Surrogate-model predictions

- 3C-SiC in F-43m, Ag_C-P_Si complex: surrogate HSE06 complex binding energy, Ag_C(-1) + P_Si(+1) → Ag_C–P_Si(0) 1.66 eV
- α-Ge, phosphorus atom occupying a germanium site next to tellurium replacing a germanium atom: ML-estimated HSE06 complex binding energy for total charge +1 0.33 eV
- monoclinic ZrO2 in P21/c, Co_i defect as a nearest neighbour of an extra Mn atom between lattice sites: ML-HSE06 binding energy of the complex formed via Co_i(-1) + Mn_i(-1) → Co_i–Mn_i(-2) 0.4 eV
- hexagonal La2O3, +2 state of the interstitial Ba atom: estimated r2SCAN hopping barrier for long-range diffusion 1.42 eV
- 2H-WS2 in P63/mmc, one Al atom in place of a host W atom next to B substituting for W: ML-HSE06 charge-neutral pair binding energy 0.6 eV
- LiTaO3, As_O-V_O pair in charge state +3, rhombohedral: ML-r2SCAN kinetic barrier to long-range diffusion 2.33 eV
- h-BN, single Cd atom replacing B immediately neighbouring substitutional B on the N site: surrogate HSE06 fixed-charge binding energy for B_N(+1) + Cd_B(0) → B_N–Cd_B(+1) 3.81 eV
- ZnS in F-43m, N hopping via vacancies, zinc-blende, on S's site, paired with a vacancy of S, charge -1: surrogate r2SCAN migration energy 2.63 eV